# Values estimated by a neural network for possibly hypothetical materials (not simulated directly)

| formula | symmetry | functional | electron effective mass m* [m₀] |
|---|---|---|---|
| CaMgAc₆O₈(OH)₆·3H₂O | P2/c | ML-r²SCAN | 0.5 |
| TlV₄H₂RhO₁₄ | I4̄ | ML-r2SCAN+rVV10 | 2.7 |
| Ba5MgIn4SiO14 | P4mm | ML-r2SCAN+U | 0.4 |
| NiCdF₄ | P4/mcc | ML-r2SCAN+U | 0.5 |